Properties predicted by machine learning for real and hypothetical materials.

When the (321) surface of ZrTa4Ge3 (I4/mcm) is calculated with ML-r2SCAN, the surface energy is 2.20 J/m2.

When titanium monosilicide/a-SiO₂ is calculated with ML-r2SCAN (remark: a learned potential made the glass; this method failed a lab check), the effective work function is 3.99 eV.

We ran ML-r2SCAN+rVV10 on the beryllium(0001)–molybdenum disilicide (110) interface (remark: this method failed a lab check) and found that its work of separation is 3.16 J/m².

When Sr₂₃PbHf₄O₃₂ (Cmmm) is calculated with ML-r2SCAN, the bulk modulus is 96 GPa.